Estimates, from a fitted model

For each compound: ML-estimated conduction-band effective mass [m₀]; ML-estimated band-gap energy [electronvolts]; ML-estimated linear thermal expansion coefficient [10⁻⁶/K]
Sn3SeS2, 0.234 1.02 15.4
KScNb2O7, 1.61 3.85 7.6
PbTeO4, 0.61 3.18 11.1
Zn3.14Cd0.86Se4, 0.132 2.35 7.4
Ca3Al2H2WO10, 2.77 4.53 9.4
Cd3N2, 0.0484 0.41 14.0
In1.72As0.26Se0.02S2.98 (P-3m1), 0.298 2.20 14.7
Cd0.6Hg0.4Te, 0.0450 0.56 4.5
Cu9S4I6O14, 0.65 3.20 15.7
InFeCuO4, 5.3 1.85 8.5
La0.2Hf0.15Zn1.15In1.5O4, 0.272 3.46 8.4
AgIn4.7Ga0.3S8, 0.201 1.87 10.4